Approximate values from a learned model:

Calculations on Cl on S's site in Bi2AsS2 in C2/m with ML-HSE06 hybrid DFT (remark: further charges may be stable) yield a (+1/0) level relative to the valence band maximum of 0.63 eV.
With ML-r2SCAN meta-GGA, we obtain for Br6Ta4Mn5H30 in I-4, No. 82 a compression modulus of 41.5 GPa.